Throughout this document, values are a machine-learned model's estimates of what the named functional would produce, not calculations or measurements. Some random noise has been added.

With exchange and correlation described by ML-estimated r²SCAN, the bulk-to-interface segregation energy for an extra Au atom between lattice sites placed at the Cd-on-Ge(001) interface (remark: an idealized interface) is about -2.6 eV.
For the interfacial segregation energy of the vanadium interstitial at the Si(001) face beneath a layer of La2O3 (remark: an idealized interface; a learned potential made the glass), ML-estimated r²SCAN yields about 0.1 eV.
The short answer is that the ML-estimated r²SCAN segregation energy (best interface site versus semiconductor bulk, negative values favour pile-up) for substitutional Te at the junction of TiB and Si(110) (remark: an idealized interface) is -1.44 eV.
For reference, the ML-estimated HSE06 interstitial detachment energy (cost of moving the added interstitial far from the cluster, all species neutral) for the defect in diamond-cubic Ge made by adding a single Ru interstitial to a vacant site bordered by two Mg in substitutional positions is 2.18 eV.
Going by ML-estimated r²SCAN+rVV10, the relaxed separation work for ε-TaN-structured TaN(10-11) coated with Sn(100), with Al at 5.4 atoms per nm² at the boundary (remark: this method has passed no lab check, and failed one on pairs that react) should be 1.7 J m⁻².
The table lists the ML-estimated r²SCAN best-site segregation energy (interface minus semiconductor interior) for a single Ru interstitial at the CuS2/Si(110) interface (remark: an idealized interface) as -1.29 eV.
Within the ML-estimated r²SCAN approximation, the interfacial segregation energy (energy at the preferred interface site, taking the semiconductor interior as zero) for one C atom in an interstitial position at the interface that Si(001) forms with AuAl2 (fluorite type) (remark: an idealized interface) takes the value -2.1 eV.
Estimated relaxed adhesion energy (work per area to split the interface, minimized over which surface keeps the impurity) for the Ir(111)/Nb2O5(110) boundary decorated with H at a dose of 8.2e14 cm^-2 (remark: not checked against measurements) (ML-estimated r²SCAN): 0.5 J m⁻².
We report the ML-estimated HSE06 E_bind (neutral defects, positive = bound) for the Cd-C pair (Cd_Ge–C_i) in zinc-blende SiGe (an ordered alloy) as 2.0 eV.
